At the ML-DFT-r2SCAN level, monoclinic Ni3O2F2 (P21/c) shows a separation of the two highest valence bands in the VBM spin channel of 0.006 eV.
At the ML-DFT-r2SCAN level, triclinic WBi7V2YO20 (P1) shows a separation of the two highest valence bands in the VBM spin channel of 0.038 eV.
According to ML-r2SCAN+U, orthorhombic rubidium uranium chloride Rb2UCl5 (Pnma) has a separation of the two highest valence bands in the VBM spin channel of 0.000 eV.
At the ML-r2SCAN+U level, orthorhombic AsBiCr2O8 (F222) shows a separation of the two highest valence bands in the VBM spin channel of 0.150 eV.
At the ML-DFT-r2SCAN level, orthorhombic nickel zirconium fluoride Ni2ZrF8 (I222) shows a separation of the two highest valence bands in the VBM spin channel of 0.013 eV.
At the ML-r2SCAN+U+rVV10 level, monoclinic sodium manganese oxide NaMnO2 (P21/c) shows a separation of the two highest valence bands in the VBM spin channel of 0.016 eV.
According to ML-r2SCAN+U, trigonal NiO2H2 (P-3m1) has a separation of the two highest valence bands in the VBM spin channel of 0.030 eV.
At the ML-r2SCAN+U level, triclinic Ni3Mn2TiP6O24 (P1) shows a separation of the two highest valence bands in the VBM spin channel of 0.035 eV.
At the ML-DFT-r2SCAN level, monoclinic cesium mercury iridium oxide Cs2Hg2IrO6 (C2/m) shows a separation of the two highest valence bands in the VBM spin channel of 0.119 eV.
According to ML-r2SCAN+U, RbCrF6 (R-3m) has a separation of the two highest valence bands in the VBM spin channel of 1.562 eV.
According to ML-DFT-r2SCAN, orthorhombic potassium rubidium cerium selenide KRb2Ce3Se6 (Fdd2) has a separation of the two highest valence bands in the VBM spin channel of 0.000 eV.
According to ML-r2SCAN+U+rVV10, hexagonal CoB3F12 (P63/m) has a separation of the two highest valence bands in the VBM spin channel of 0.001 eV.
At the ML-r2SCAN+U level, monoclinic La2CFeO6 (C2/m) shows a separation of the two highest valence bands in the VBM spin channel of 1.121 eV.
According to ML-r2SCAN+U, triclinic titanium manganese cadmium oxide Ti8MnCd7O22 (P1) has a separation of the two highest valence bands in the VBM spin channel of 0.216 eV.
According to ML-r2SCAN+U, orthorhombic tin molybdenum nickel oxide SnMoNiO4 (Imma) has a separation of the two highest valence bands in the VBM spin channel of 0.025 eV.
According to ML-r2SCAN+U, Ti3MnCuNi10O19 (I-4) has a separation of the two highest valence bands in the VBM spin channel of 0.080 eV.
At the ML-r2SCAN+rVV10 level, tetragonal rubidium osmium chloride Rb2OsCl6 (I4/mmm) shows a separation of the two highest valence bands in the VBM spin channel of 0.667 eV.
According to ML-r2SCAN+rVV10, monoclinic RuMnSrRb4Cl12 (C2) has a separation of the two highest valence bands in the VBM spin channel of 0.215 eV.
At the ML-r2SCAN+rVV10 level, C14H8Cu2N14 (P21/c) shows a separation of the two highest valence bands in the VBM spin channel of 0.001 eV.
According to ML-r2SCAN+U, trigonal barium tungsten molybdenum oxide Ba2WMoO6 (P-3m1) has a separation of the two highest valence bands in the VBM spin channel of 0.323 eV.
At the ML-r2SCAN+U level, orthorhombic NiSrTeO6 (Pca21) shows a separation of the two highest valence bands in the VBM spin channel of 0.005 eV.
At the ML-r2SCAN+U+rVV10 level, triclinic FeH10P4O16 (P-1) shows a separation of the two highest valence bands in the VBM spin channel of 1.620 eV.
According to ML-r2SCAN+rVV10, monoclinic Te9H4CoBr2O4 (P21/c) has a separation of the two highest valence bands in the VBM spin channel of 0.007 eV.
According to ML-r2SCAN+U, orthorhombic nickel aluminum fluoride NiAlF4 (Cmmm) has a separation of the two highest valence bands in the VBM spin channel of 1.079 eV.
At the ML-r2SCAN+U level, triclinic potassium zinc manganese fluoride K3Zn2MnF9 (P-1) shows a separation of the two highest valence bands in the VBM spin channel of 0.191 eV.
At the ML-r2SCAN+U level, rhombohedral NiLa2Sr2Te2O12 (R-3) shows a separation of the two highest valence bands in the VBM spin channel of 0.013 eV.
At the ML-DFT-r2SCAN level, rhombohedral RhSc2Gd2Ca3LiO10 (R-3c) shows a separation of the two highest valence bands in the VBM spin channel of 0.004 eV.
According to ML-r2SCAN+U+rVV10, monoclinic KGeMnCl5 (C2/c) has a separation of the two highest valence bands in the VBM spin channel of 0.143 eV.
At the ML-DFT-r2SCAN level, PbCoTiO4(OH) (Pnma) shows a separation of the two highest valence bands in the VBM spin channel of 0.013 eV.
According to ML-r2SCAN+U, monoclinic zinc nickel iridium oxide Zn2NiIrO6 (P21/c) has a separation of the two highest valence bands in the VBM spin channel of 0.009 eV.
At the ML-r2SCAN+U level, trigonal cadmium cobalt gallium oxide Cd6Co11Ga2O26 (P-3m1) shows a separation of the two highest valence bands in the VBM spin channel of 0.004 eV.
At the ML-r2SCAN+rVV10 level, Cs4PuO5 (Amm2) shows a separation of the two highest valence bands in the VBM spin channel of 0.765 eV.